Values estimated by a neural network:

At the ML-r2SCAN+rVV10 with HSE06 band edges level, a monoclinic Cu2SiSe3(010)/monoclinic Ga2O3(100) junction shows a conduction band discontinuity ΔEc (positive if higher in the film) of 0.5 eV. At the ML-r²SCAN level, gold(I) chloride [F-43m] shows a maximum clamped-film piezoelectric constant e31,f of 0.33 C/m².